Estimated by a model fitted to DFT

MoC(10$\bar{1}$0) (P$\bar{6}$m2)/HoMg(100) (Pm$\bar{3}$m); ML-predicted r²SCAN+rVV10; ideal work of separation 4 J m⁻²
SiSe$_2$(010) (Ibam)/Zn$_2$SnO$_4$(001) (Imma) [spinel (100)]; ML-predicted r²SCAN+rVV10; ideal work of separation 0.4 J m⁻²
Sr(111)/tugarinovite-type MoO$_2$($\bar{1}$01) interface; ML-predicted r²SCAN+rVV10 (remark: this method has passed no lab check, and failed one on pairs that react); ideal work of separation 2.4 J m⁻²
Tl(0001) (P6$_3$/mmc)/NbN(10$\bar{1}$0) (P$\bar{6}$m2); ML-predicted r²SCAN+rVV10; ideal work of separation 1 J m⁻²
MoO$_2$(101) (P4$_2$/mnm)/NbRu(111) (P4/mmm); ML-predicted r²SCAN+rVV10; ideal work of separation 3.3 J m⁻²
P63/mmc Cd(10-10) on Pm-3m Ti3AlN(100); ML-predicted r²SCAN+rVV10; ideal work of separation 2.1 J m⁻²
CaIn$_2$P$_2$(10$\bar{1}$2) (P6$_3$/mmc)/ZnO$_2$H$_2$(010) (P2$_1$2$_1$2$_1$); ML-predicted r²SCAN+rVV10; ideal work of separation 1.1 J m⁻²
Hf(0001)/fluorite-type PbF$_2$(111) interface; ML-predicted r²SCAN+rVV10 (remark: this method failed a lab check: a work of adhesion's change between two substrates); ideal work of separation 2.5 J m⁻²
R-3m PdCoO2(01-12) on R-3m HgIn(10-14); ML-predicted r²SCAN+rVV10; ideal work of separation 1.5 J m⁻²
SrIn$_2$P$_2$(10$\bar{1}$0) (P6$_3$/mmc)/VFeSb(110) (F$\bar{4}$3m); ML-predicted r²SCAN+rVV10; ideal work of separation 1.5 J m⁻²
MoC(10$\bar{1}$1) (P$\bar{6}$m2)/BaF$_2$(111) (Fm$\bar{3}$m); ML-predicted r²SCAN+rVV10 (remark: this method failed a lab check: work of separation); ideal work of separation 1 J m⁻²
TaP(101) (I4$_1$md)/Ni$_3$P(100) (I$\bar{4}$); ML-predicted r²SCAN+rVV10; ideal work of separation 3.4 J m⁻²
RuAl(110) (Pm$\bar{3}$m)/CuAu(110) (P4/mmm); ML-predicted r²SCAN+rVV10; ideal work of separation 3.4 J m⁻²
Ta$_2$C(0001) (P$\bar{3}$m1)/NbPd$_3$(112) (I4/mmm); ML-predicted r²SCAN+rVV10; ideal work of separation 4.9 J m⁻²
Im-3m Ta(110) on Pnnm Zr2Se(110); ML-predicted r²SCAN+rVV10; ideal work of separation 3.1 J m⁻²
Ti$_3$AlC$_2$(0001) (P6$_3$/mmc)/CuInS$_2$(101) (I$\bar{4}$2d); ML-predicted r²SCAN+rVV10 (remark: this method failed a lab check: work of separation); ideal work of separation 3.6 J m⁻²
MoO$_2$(101) (P4$_2$/mnm)/CrB$_4$(100) (Pnnm); ML-predicted r²SCAN+rVV10; ideal work of separation 3.5 J m⁻²
PtCoO$_2$(11$\bar{2}$0) (R$\bar{3}$m)/Zr$_3$GeO$_8$(101) (I$\bar{4}$2m); ML-predicted r²SCAN+rVV10 (remark: this method failed a lab check: work of separation); ideal work of separation 2.3 J m⁻²
Pnma PtSi(011) on P4/n SrBr2(100); ML-predicted r²SCAN+rVV10 (remark: this method failed a lab check: work of separation); ideal work of separation 0.6 J m⁻²
YMg(110) (Pm$\bar{3}$m)/Pd$_4$Se(100) (P$\bar{4}$2$_1$c); ML-predicted r²SCAN+rVV10; ideal work of separation 4.1 J m⁻²
Ni$_3$P(110) (I$\bar{4}$)/VB$_2$(10$\bar{1}$2) (P6/mmm); ML-predicted r²SCAN+rVV10; ideal work of separation 3.7 J m⁻²
P-3m1 SiTe2(10-10) on I4/m Nb5Te4(100); ML-predicted r²SCAN+rVV10; ideal work of separation 0.7 J m⁻²
CaCrO$_4$(110) (I4$_1$/amd)/Fe$_2$O$_3$(10$\bar{1}$1) (R$\bar{3}$c); ML-predicted r²SCAN+rVV10; ideal work of separation 0.8 J m⁻²
YB$_4$(100) (P4/mbm)/Ta$_2$C(0001) (P$\bar{3}$m1); ML-predicted r²SCAN+rVV10; ideal work of separation 3.1 J m⁻²